Machine-learning estimates, not calculations

We ran ML-predicted r²SCAN+rVV10 on I4/mcm Nb5Ge3(211) on Pnma HfSi(001) and found that its interfacial work of separation is 3.74 J m-2.

When P-31m CaSb2O6(10-12) on Fd-3m La2Hf2O7(110) is calculated with ML-predicted r²SCAN+rVV10, the interfacial work of separation is 1.17 J m-2.

We ran ML-predicted r²SCAN+rVV10 on a hexagonal LiPd(101̄0)/cubic sodium chloride (100) stack (remark: this method failed a lab check: work of separation) and found that its interfacial work of separation is 0.54 J m-2.

When a tetragonal Nb₄N₅(100)/trigonal Ge₂As₂Te₅(0001) stack is calculated with ML-predicted r²SCAN+rVV10 (remark: this method failed a lab check: work of separation), the interfacial work of separation is 1.13 J m-2.

We ran ML-predicted r²SCAN+rVV10 on an orthorhombic chromium tetraboride (001)/rhombohedral Ge₄As₂Te₇(0001) stack (remark: this method failed a lab check: work of separation) and found that its interfacial work of separation is 1.22 J m-2.

We ran ML-predicted r²SCAN+rVV10 on an orthorhombic FeAl₆(001)/trigonal silver subfluoride (011̄1) stack and found that its interfacial work of separation is 2.28 J m-2.

When Ag(001) on Sr2TiO4(001) (K2NiF4 structure) is calculated with ML-predicted r²SCAN+rVV10 (remark: this method failed a lab check: a work of adhesion's change between two substrates), the interfacial work of separation is 0.7 J m-2.

We ran ML-predicted r²SCAN+rVV10 on Fm-3m TiN(100) on Ia-3 Gd2O3(110) (remark: this method failed a lab check: work of separation) and found that its interfacial work of separation is 1.53 J m-2.

We ran ML-predicted r²SCAN+rVV10 on a tetragonal TaMoN(001)/cubic strontium sulfide (100) stack (remark: this method failed a lab check: work of separation) and found that its interfacial work of separation is 0.87 J m-2.

We ran ML-predicted r²SCAN+rVV10 on Fd-3m LaNi2(110) on Pca21 ZrO2(110) (remark: this method failed a lab check: work of separation) and found that its interfacial work of separation is 2.19 J m-2.

We ran ML-predicted r²SCAN+rVV10 on CuZn(110)/barium fluoride (111) (fluorite type) (remark: this method failed a lab check: a work of adhesion's change between two substrates) and found that its interfacial work of separation is 0.43 J m-2.

When P21/c MoO2(100) on P-31m SrSb2O6(10-11) is calculated with ML-predicted r²SCAN+rVV10 (remark: this method failed a lab check: work of separation), the interfacial work of separation is 2.1 J m-2.

We ran ML-predicted r²SCAN+rVV10 on a cubic cobalt disilicide (110)/orthorhombic Y₃TaO₇(100) stack (remark: this method failed a lab check: work of separation) and found that its interfacial work of separation is 1.21 J m-2.

When an orthorhombic CaTi₂O₄(001)/cubic neodymium antimonide (100) stack is calculated with ML-predicted r²SCAN+rVV10, the interfacial work of separation is 1.11 J m-2.

We ran ML-predicted r²SCAN+rVV10 on a cubic potassium hexachlorostannate (100)/tetragonal barium trisulfide (001) stack and found that its interfacial work of separation is 0.29 J m-2.

When a cubic silicon(100)/tetragonal Bi₂OS₂(001) stack is calculated with ML-predicted r²SCAN+rVV10, the interfacial work of separation is 1.24 J m-2.